Output of a DFT surrogate for known or invented materials (not calculations).

| formula | symmetry | case | functional | remark | result |
|---|---|---|---|---|---|
| (001) Zr3MnIr2 surface | P4/mmm, No. 123 | - | ML-r2SCAN meta-GGA | - | surface energy 1.88 J/m^2 |
| (21-31) Ca2PdAuGaAs3 surface | R3, No. 146 | - | ML-r²SCAN+rVV10 | - | work function φ 4.21 eV |
| Ta(110) on SrF2(110) (fluorite structure) | - | - | ML-r²SCAN+rVV10 with HSE06 band edges | - | n-type Schottky barrier 2.50 eV |
| bilayer TaMnTe4 | - | - | ML-r²SCAN+rVV10 | this method failed a lab check | work of adhesion (Wad) 0.356 J/m^2 |
| Ge9O3N10 | P21/m | Ge and N on each other's sites, charge: 0 | ML-r2SCAN meta-GGA | - | energy required to interchange two atoms on nearby lattice sites 5.28 eV |
| Rh6CaAl4Sn | P4/mmm, No. 123 | - | ML-r2SCAN meta-GGA | - | predicted bandgap energy 0.00 eV |
| Ca2LaCu2GaO7 | Ima2, No. 46 | - | ML-r2SCAN meta-GGA | without LO-TO splitting | highest-frequency Γ mode without LO–TO splitting 699 cm⁻¹ |
| Ba2Sr6AlV3O16 | P-1, No. 2 | - | ML-r²SCAN+U | - | formation enthalpy -3.09 eV/atom |
| Ni3Pd | I4/mmm, No. 139 | - | ML-r2SCAN meta-GGA | - | predicted bandgap energy 0.00 eV |
| SiGe(110) [F-43m]/SiO2(10-10) [P3_221] heterojunction | - | - | ML-r²SCAN+rVV10 with HSE06 band edges | - | valence band step from SiO2 to SiGe 4.41 eV |
| CoNbS4 | I4_1md, No. 109 | - | ML-r²SCAN+U | - | rigidity modulus 43.5 GPa |
| amorphous Si10S72Te18 | - | - | ML-r2SCAN meta-GGA | a learned potential made the glass | static k value 8.9 |
| MnVSe3F | P1 | F and Mn on each other's sites, charge: 0 | ML-r²SCAN+rVV10 | - | energy required to interchange two atoms on nearby lattice sites 1.75 eV |
| SrZr0.5Ti0.5O3/BiScO3 on BiInO3(001) | - | - | an ML model of a dielectric-dependent hybrid with spin–orbit coupling | this method failed a lab check | conduction band step from SrZr0.5Ti0.5O3 to BiScO3 -0.29 eV |
| Y2Ru2Ga | Immm | (010) surface | ML-r2SCAN meta-GGA | - | work function φ 3.56 eV |
| non-crystalline Ta–La–O (25.8 at.% Ta, 3.9 at.% La and 70.3 at.% O) | - | - | ML-r²SCAN+rVV10 | a learned potential made the glass | Young's modulus E 87 GPa |
| Mn3GdO8 | I4/m, No. 87 | - | ML-r²SCAN+U | - | mh* 5.1 m_0 |
| C14H20N4O | P21 | - | ML-r²SCAN+rVV10 | - | conduction-band effective mass 6.5 m_0 |
| Na3Mo2O8H | C2/m, No. 12 | - | ML-r2SCAN meta-GGA | - | conduction-band effective mass 6.8 m_0 |
| ZrTa7Cr3C3N2 | P63/mmc | - | ML-r2SCAN meta-GGA | - | predicted bandgap energy 0.00 eV |
| Mn2RhSnO6 | P2_1/c, No. 14 | - | ML-r2SCAN meta-GGA | - | conduction-band effective mass 3.2 m_0 |
| V(110) bonded to FeSi-type CoSi(110) | - | - | ML-r²SCAN+rVV10 | this method failed a lab check | separation work 4.51 J/m^2 |
| amorphous SiO2/HfO2 with an oxide layer of 75% Ti and 25% Nb | - | - | ML-r2SCAN meta-GGA | a learned potential made the glass; this method failed a lab check; the HfO2 is largely crystalline | threshold voltage shift -0.121 V |
| I4/mmm CsAuCl3(001) on P42/mcm AgTaF6(001) | - | - | ML-r²SCAN+rVV10 with HSE06 band edges | - | valence band step from AgTaF6 to CsAuCl3 2.03 eV |
| PbSc2O2 | I4/mmm, No. 139 | - | ML-r2SCAN meta-GGA | - | formation enthalpy -2.73 eV/atom |
| Pt3In/CdS(10-10) interface | - | - | ML-r2SCAN meta-GGA | - | specific interface energy γi 0.81 J/m^2 |
| La8Sn5Te | I-4 | (001) surface | ML-r2SCAN meta-GGA | - | surface energy 0.83 J/m^2 |
| NbRuSb(110) [F-43m]/MoSe2(0001) [P6_3/mmc] heterojunction | - | - | ML-r²SCAN+rVV10 with HSE06 band edges | - | valence band step from MoSe2 to NbRuSb 0.53 eV |
| (103) Ra3SiS5 surface | Pnma, No. 62 | from the bulk band edges | ML-HSE06 hybrid DFT | - | IP 4.44 eV |
| K2ZrSnS4 | P2/m, No. 10 | - | ML-HSE06 hybrid DFT | - | predicted bandgap energy 0.50 eV |
| CsRbTe5 | Cm, No. 8 | - | ML-HSE06 hybrid DFT | - | predicted bandgap energy 0.80 eV |
| SrLiAgS2 | Fd-3m, No. 227 | at T = 300 K | ML-r²SCAN+rVV10 | - | kL (no isotope scattering) 1.24 W m-1 K-1 |